Q: What does ML-r²SCAN give for CaSrF4 (R-3m, #166)?
A: The basal-plane hole effective mass is 4 m0.

Q: What does ML-r²SCAN give for W2NiRu (P-3m1)?
A: The resistivity × MFP along the best axis is 8 ×10⁻¹⁶ Ω m².